ML-r2SCAN predicts that CaRh2SiP in I4mm, tetragonal has a ρλ product along the best axis of 14.5 ×10⁻¹⁶ Ω m². ML-r2SCAN predicts that Ca2AlRe9Rh3 in Pnma has a ρλ product along the best axis of 14.2 ×10⁻¹⁶ Ω m². ML-r2SCAN+rVV10 predicts that La4P2TeS in P2/m, monoclinic has a ρλ product along the best axis of 21.6 ×10⁻¹⁶ Ω m². ML-r2SCAN+rVV10 gives Ho2Ca5 in Cmcm, orthorhombic a ρλ product along the best axis of 28.4 ×10⁻¹⁶ Ω m². ML-r2SCAN predicts that Y7Zr2Co6Ni27 in C2, monoclinic has a ρλ product along the best axis of 18.6 ×10⁻¹⁶ Ω m². ML-r2SCAN gives FeNi4Pd4 in I4/mmm, tetragonal a ρλ product along the best axis of 8.4 ×10⁻¹⁶ Ω m². ML-r2SCAN gives RuRh4NiGa2 in P4/mmm, tetragonal a ρλ product along the best axis of 16.7 ×10⁻¹⁶ Ω m². ML-r2SCAN+rVV10 predicts that SnBi9Te2Se4 in Cmmm, orthorhombic has a ρλ product along the best axis of 27.2 ×10⁻¹⁶ Ω m². ML-r2SCAN+rVV10 predicts that Sr2LaMgPd6S in Pm, monoclinic has a ρλ product along the best axis of 23.5 ×10⁻¹⁶ Ω m². ML-r2SCAN gives Ca2Pd3In in Cm a ρλ product along the best axis of 13.6 ×10⁻¹⁶ Ω m². ML-r2SCAN gives Ba2InZn2 in P4/mbm, tetragonal a ρλ product along the best axis of 17.2 ×10⁻¹⁶ Ω m². ML-r2SCAN gives Co8Ge2As in C2/m a ρλ product along the best axis of 10.9 ×10⁻¹⁶ Ω m². ML-r2SCAN gives Th2HfPd9 in P4/mmm, tetragonal a ρλ product along the best axis of 25.5 ×10⁻¹⁶ Ω m². ML-r2SCAN predicts that La2PtCuGe4 in Amm2, orthorhombic has a ρλ product along the best axis of 20.5 ×10⁻¹⁶ Ω m². ML-r2SCAN gives LuIr7Rh2 in I4, tetragonal a ρλ product along the best axis of 7.6 ×10⁻¹⁶ Ω m². ML-r2SCAN predicts that WIr2Pt in Ama2 has a ρλ product along the best axis of 13.7 ×10⁻¹⁶ Ω m². ML-r2SCAN gives YFeOs in Imma, orthorhombic a ρλ product along the best axis of 12.5 ×10⁻¹⁶ Ω m². ML-r2SCAN predicts that Y4Pd5Ru in P4/mmm, tetragonal has a ρλ product along the best axis of 13.2 ×10⁻¹⁶ Ω m². ML-r2SCAN predicts that Li2Mn25Cr2Si2C6 in Imm2, orthorhombic has a ρλ product along the best axis of 34.6 ×10⁻¹⁶ Ω m². ML-r2SCAN gives Pd2Ni5P2 in C2/m, monoclinic a ρλ product along the best axis of 10.8 ×10⁻¹⁶ Ω m². ML-r2SCAN+rVV10 predicts that CoBi4Pd2Au3S6 in P3m1, trigonal has a ρλ product along the best axis of 29.7 ×10⁻¹⁶ Ω m². ML-r2SCAN predicts that Y5ZnN3 in P63/mcm has a ρλ product along the best axis of 19.2 ×10⁻¹⁶ Ω m². ML-r2SCAN gives Ti4MnCo5 in P4/mmm, tetragonal a ρλ product along the best axis of 14.2 ×10⁻¹⁶ Ω m². ML-r2SCAN predicts that PrO in P6_3/m, hexagonal has a ρλ product along the best axis of 32.9 ×10⁻¹⁶ Ω m².